# Machine-learning estimates for possibly hypothetical materials (not first-principles results)

ML-HSE06 predicts that La4Y2Se4S2O3 (space group #14) has an electronic permittivity of 5.90.